Surrogate-model predictions

## antifluorite Li$_{2}$O (111) with a TiSi$_{2}$ (001) (Fddd) overlayer
estimated r2SCAN+rVV10 results
remark: this method failed a lab check: work of separation
work of separation: 0.7 J/m²